Compound; Functional; Remark; Result
LaAl0.75Sc0.25O3/AgTa0.5Sb0.5O3 heterojunction (substrate: BaTiO3(001)); an ML model of a dielectric-dependent hybrid with spin–orbit coupling; this method failed a lab check; valence band offset E_v(LaAl0.75Sc0.25O3) − E_v(AgTa0.5Sb0.5O3) -0.30 eV
β-Al0.75In0.5Ga0.75O3/β-Al1.25In0.5Ga0.25O3 heterojunction (substrate: β-Al0.25In0.25Ga1.5O3(010)); an ML model of a dielectric-dependent hybrid with spin–orbit coupling; this method failed a lab check; valence band offset E_v(β-Al0.75In0.5Ga0.75O3) − E_v(β-Al1.25In0.5Ga0.25O3) 0.18 eV
β-AlGaO3/β-Al1.5Ga0.5O3 heterojunction (substrate: β-Al1.5In0.25Ga0.25O3(010)); an ML model of a dielectric-dependent hybrid with spin–orbit coupling; this method failed a lab check; valence band offset E_v(β-AlGaO3) − E_v(β-Al1.5Ga0.5O3) 0.14 eV
YInO3/Sr0.5Pb0.5Sn0.5Ti0.5O3 on Y0.5Bi0.5Ga0.75Lu0.25O3(001); an ML model of a dielectric-dependent hybrid with spin–orbit coupling; this method failed a lab check; valence band offset E_v(YInO3) − E_v(Sr0.5Pb0.5Sn0.5Ti0.5O3) -0.54 eV
Sr0.5Ca0.5TiO3/Sr0.5Pb0.5Hf0.75Sn0.25O3 heterojunction (substrate: Ba0.5Pb0.5HfO3(001)); an ML model of a dielectric-dependent hybrid with spin–orbit coupling; this method failed a lab check; valence band offset E_v(Sr0.5Ca0.5TiO3) − E_v(Sr0.5Pb0.5Hf0.75Sn0.25O3) -0.19 eV
Sr0.5Pb0.5Zr0.75Hf0.25O3/KTa0.5Nb0.5O3 heterojunction (substrate: PbHf0.75Ti0.25O3(001)); an ML model of a dielectric-dependent hybrid with spin–orbit coupling; this method failed a lab check; valence band offset E_v(Sr0.5Pb0.5Zr0.75Hf0.25O3) − E_v(KTa0.5Nb0.5O3) 0.77 eV
KTaO3/AgNbO3 on PbTiO3(001); an ML model of a dielectric-dependent hybrid with spin–orbit coupling; this method failed a lab check; valence band offset E_v(KTaO3) − E_v(AgNbO3) -0.97 eV
CaSnO3/Ba0.5Pb0.5Hf0.25Sn0.75O3 heterojunction (substrate: NaTa0.75Sb0.25O3(001)); an ML model of a dielectric-dependent hybrid with spin–orbit coupling; this method failed a lab check; valence band offset E_v(CaSnO3) − E_v(Ba0.5Pb0.5Hf0.25Sn0.75O3) -1.04 eV
β-Al0.5In0.25Ga1.25O3/β-Al0.75Ga1.25O3 on β-Al1.25Ga0.75O3(010); an ML model of a dielectric-dependent hybrid with spin–orbit coupling; this method failed a lab check; valence band offset E_v(β-Al0.5In0.25Ga1.25O3) − E_v(β-Al0.75Ga1.25O3) 0.15 eV
K0.5Na0.5NbO3/Sr0.5Ca0.5SnO3 on Ba0.5Pb0.5Zr0.5Ti0.5O3(001); an ML model of a dielectric-dependent hybrid with spin–orbit coupling; this method failed a lab check; valence band offset E_v(K0.5Na0.5NbO3) − E_v(Sr0.5Ca0.5SnO3) 0.88 eV
NaTaO3/BiAl0.25Sc0.75O3 heterojunction (substrate: KTa0.5Sb0.5O3(001)); an ML model of a dielectric-dependent hybrid with spin–orbit coupling; this method failed a lab check; valence band offset E_v(NaTaO3) − E_v(BiAl0.25Sc0.75O3) -0.90 eV
Ca0.5Pb0.5GeO3/PbSn0.25Ti0.75O3 on SrTiO3(001); an ML model of a dielectric-dependent hybrid with spin–orbit coupling; this method failed a lab check; valence band offset E_v(Ca0.5Pb0.5GeO3) − E_v(PbSn0.25Ti0.75O3) -0.18 eV
Sr0.5Ca0.5TiO3/La0.5Bi0.5AlO3 on SrTiO3(001); an ML model of a dielectric-dependent hybrid with spin–orbit coupling; this method failed a lab check; valence band offset E_v(Sr0.5Ca0.5TiO3) − E_v(La0.5Bi0.5AlO3) -0.04 eV
β-Al1.25In0.25Ga0.5O3/β-Al0.75In0.25GaO3 on β-Al0.5Ga1.5O3(001); an ML model of a dielectric-dependent hybrid with spin–orbit coupling; this method failed a lab check; valence band offset E_v(β-Al1.25In0.25Ga0.5O3) − E_v(β-Al0.75In0.25GaO3) -0.19 eV
β-Al0.5Ga1.5O3/β-Al1.25In0.25Ga0.5O3 heterojunction (substrate: β-Al1.5Ga0.5O3(−201)); an ML model of a dielectric-dependent hybrid with spin–orbit coupling; this method failed a lab check; valence band offset E_v(β-Al0.5Ga1.5O3) − E_v(β-Al1.25In0.25Ga0.5O3) 0.00 eV
LaAl0.5In0.5O3/BiSc0.5Lu0.5O3 on SrSn0.5Ti0.5O3(001); an ML model of a dielectric-dependent hybrid with spin–orbit coupling; this method failed a lab check; valence band offset E_v(LaAl0.5In0.5O3) − E_v(BiSc0.5Lu0.5O3) -1.02 eV
LaScO3/SrSn0.5Ti0.5O3 on PbHf0.75Sn0.25O3(001); an ML model of a dielectric-dependent hybrid with spin–orbit coupling; this method failed a lab check; valence band offset E_v(LaScO3) − E_v(SrSn0.5Ti0.5O3) 0.17 eV
Ca0.5Pb0.5Zr0.75Sn0.25O3/Ba0.5Pb0.5SnO3 heterojunction (substrate: Ba0.5Pb0.5SnO3(001)); an ML model of a dielectric-dependent hybrid with spin–orbit coupling; this method failed a lab check; valence band offset E_v(Ca0.5Pb0.5Zr0.75Sn0.25O3) − E_v(Ba0.5Pb0.5SnO3) 0.93 eV
Sr0.5Pb0.5TiO3/PbTiO3 on LaScO3(001); an ML model of a dielectric-dependent hybrid with spin–orbit coupling; this method failed a lab check; valence band offset E_v(Sr0.5Pb0.5TiO3) − E_v(PbTiO3) -0.15 eV
β-Al1.5Ga0.5O3/β-Al1.25In0.25Ga0.5O3 heterojunction (substrate: β-Ga2O3(001)); an ML model of a dielectric-dependent hybrid with spin–orbit coupling; this method failed a lab check; valence band offset E_v(β-Al1.5Ga0.5O3) − E_v(β-Al1.25In0.25Ga0.5O3) -0.07 eV
β-Al0.25In0.5Ga1.25O3/β-Ga2O3 on β-AlGaO3(−201); an ML model of a dielectric-dependent hybrid with spin–orbit coupling; this method failed a lab check; valence band offset E_v(β-Al0.25In0.5Ga1.25O3) − E_v(β-Ga2O3) 0.43 eV
β-Al0.5In0.5GaO3/β-Al1.5Ga0.5O3 heterojunction (substrate: β-Ga2O3(010)); an ML model of a dielectric-dependent hybrid with spin–orbit coupling; this method failed a lab check; valence band offset E_v(β-Al0.5In0.5GaO3) − E_v(β-Al1.5Ga0.5O3) 0.35 eV
CaZrO3/Ca0.5Pb0.5SnO3 on KNbO3(001); an ML model of a dielectric-dependent hybrid with spin–orbit coupling; this method failed a lab check; valence band offset E_v(CaZrO3) − E_v(Ca0.5Pb0.5SnO3) -1.19 eV
Ca0.5Pb0.5ZrO3/YInO3 on Ba0.5Sr0.5TiO3(001); an ML model of a dielectric-dependent hybrid with spin–orbit coupling; this method failed a lab check; valence band offset E_v(Ca0.5Pb0.5ZrO3) − E_v(YInO3) 0.93 eV
β-Al0.5Ga1.5O3/β-Al1.25Ga0.75O3 heterojunction (substrate: β-Ga2O3(001)); an ML model of a dielectric-dependent hybrid with spin–orbit coupling; this method failed a lab check; valence band offset E_v(β-Al0.5Ga1.5O3) − E_v(β-Al1.25Ga0.75O3) 0.21 eV
β-In0.5Ga1.5O3/β-Al0.5In0.5GaO3 heterojunction (substrate: β-AlIn0.5Ga0.5O3(001)); an ML model of a dielectric-dependent hybrid with spin–orbit coupling; this method failed a lab check; valence band offset E_v(β-In0.5Ga1.5O3) − E_v(β-Al0.5In0.5GaO3) -0.11 eV
K0.5Ag0.5Ta0.75Nb0.25O3/PbZrO3 on YScO3(001); an ML model of a dielectric-dependent hybrid with spin–orbit coupling; this method failed a lab check; valence band offset E_v(K0.5Ag0.5Ta0.75Nb0.25O3) − E_v(PbZrO3) -0.64 eV
β-Al1.5Ga0.5O3/β-Al1.25Ga0.75O3 heterojunction (substrate: β-Ga2O3(−201)); an ML model of a dielectric-dependent hybrid with spin–orbit coupling; this method failed a lab check; valence band offset E_v(β-Al1.5Ga0.5O3) − E_v(β-Al1.25Ga0.75O3) -0.09 eV
BaSnO3/KTaO3 on Ca0.5Pb0.5Zr0.5Hf0.5O3(001); an ML model of a dielectric-dependent hybrid with spin–orbit coupling; this method failed a lab check; valence band offset E_v(BaSnO3) − E_v(KTaO3) -0.46 eV
NaNbO3/AgTaO3 on BiInO3(001); an ML model of a dielectric-dependent hybrid with spin–orbit coupling; this method failed a lab check; valence band offset E_v(NaNbO3) − E_v(AgTaO3) -0.21 eV
SrTiO3/SrZr0.75Hf0.25O3 heterojunction (substrate: BaSnO3(001)); an ML model of a dielectric-dependent hybrid with spin–orbit coupling; this method failed a lab check; valence band offset E_v(SrTiO3) − E_v(SrZr0.75Hf0.25O3) 0.94 eV
NaSbO3/NaTa0.25Sb0.75O3 heterojunction (substrate: La0.5Y0.5Ga0.5Sc0.5O3(001)); an ML model of a dielectric-dependent hybrid with spin–orbit coupling; this method failed a lab check; valence band offset E_v(NaSbO3) − E_v(NaTa0.25Sb0.75O3) -0.09 eV